Surrogate-model predictions

## CuAl2 (101) [I4/mcm] grown on Ru2Si (100) [Pnma]
ML-predicted r2SCAN+rVV10 results
separation work: 4.59 J m-2